Estimated by a model fitted to DFT

monoclinic HfO2, pair made of Hf-site Ti and O-site Te by ML-predicted HSE06 hybrid DFT → complex binding energy (positive if bound) for Fermi level at the host's own trapped hole's level 0.45 eV
wurtzite AlN, pair made of H in an interstitial position and Al-site Sn by ML-predicted HSE06 hybrid DFT → complex binding energy (positive if bound) for Sn(Al)⁺ + H(i)⁻ -> (Sn(Al)–H(i))⁰ 1.08 eV